# Surrogate-model predictions for possibly hypothetical materials (not simulated directly)

Calculations on Cr$_2$FeNi$_{18}$Sb$_3$ [P4/mmm] with ML-DFT-r2SCAN yield an energy of formation of 0.0 eV/atom.